Machine-learning estimates, not calculations

Ir₂P(111)/Ge(100) interface by ML-r2SCAN+rVV10 (remark: this method failed a lab check: work of separation) → interface separation energy 2.9 J/m2
Ba₂NF(01-12)/rhombohedral InSe(0001) interface by ML-r2SCAN+rVV10 → interface separation energy 0.4 J/m2
SnS₂(0001)/Ge₄As₂Te₇(0001) interface by ML-r2SCAN+rVV10 → interface separation energy 0.3 J/m2
Pm-3m Po(100) on P63/mmc Lu(0001) by ML-r2SCAN+rVV10 → interface separation energy 2.4 J/m2
Ag(100)/V₂C(110) interface by ML-r2SCAN+rVV10 → interface separation energy 3 J/m2
Ir(111)/BaNiF₆(11-20) interface by ML-r2SCAN+rVV10 (remark: this method failed a lab check: work of separation) → interface separation energy 1.4 J/m2
YPd₃(110)/La₂O₂S(01-11) interface by ML-r2SCAN+rVV10 (remark: this method failed a lab check: work of separation) → interface separation energy 1.4 J/m2
Ta(110) coating on anti-CdI2-structured Nb₂C(01−12) by ML-r2SCAN+rVV10 (remark: this method has passed no lab check, and failed one on pairs that react) → work of interfacial separation per unit area 4 J/m2
NbAs(101)/Ni₃Se₂(01-12) interface by ML-r2SCAN+rVV10 → interface separation energy 2.4 J/m2
PdAs₂(110)/V(110) interface by ML-r2SCAN+rVV10 → interface separation energy 3.7 J/m2
BiO₂(11-1)/Ga₃PO₇(11-20) interface by ML-r2SCAN+rVV10 → interface separation energy 1.5 J/m2
Mo₂C(101)/CoAl(110) interface by ML-r2SCAN+rVV10 → interface separation energy 3.8 J/m2
Hf₅Te₄(110)/BaSiN₂(010) interface by ML-r2SCAN+rVV10 (remark: this method failed a lab check: work of separation) → interface separation energy 0.4 J/m2
Fm-3m YH2(110) on Fm-3m Ag(111) by ML-r2SCAN+rVV10 → interface separation energy 1.7 J/m2
TaC(100)/NbAs(103) interface by ML-r2SCAN+rVV10 → interface separation energy 1.3 J/m2
TbZn(100)/SrSiO₃(100) interface by ML-r2SCAN+rVV10 (remark: this method failed a lab check: work of separation) → interface separation energy 1.2 J/m2
Pnma MoGe2(001) on Cmm2 V2MoO8(010) by ML-r2SCAN+rVV10 (remark: this method failed a lab check: work of separation) → interface separation energy 2.1 J/m2
SrNbO₃(010)/WSi₂(001) interface by ML-r2SCAN+rVV10 → interface separation energy 2.1 J/m2
Si(110)/AlTaO₄(010) interface by ML-r2SCAN+rVV10 → interface separation energy 1.1 J/m2
hexagonal La(0001)/Hf₃AlN(001) interface by ML-r2SCAN+rVV10 → interface separation energy 2.3 J/m2
R-3m As(0001) on Pm-3m NbRh3(100) by ML-r2SCAN+rVV10 → interface separation energy 2.6 J/m2
Imma BaAg2(011) on P63/mmc Ru(0001) by ML-r2SCAN+rVV10 → interface separation energy 2.2 J/m2
NdRhO₃(100)/Ga₂AsP(112) [zincblende (110)] interface by ML-r2SCAN+rVV10 → interface separation energy 1.8 J/m2
Pbcn W2C(010) on P63/mmc V2GaC(0001) by ML-r2SCAN+rVV10 → interface separation energy 5.5 J/m2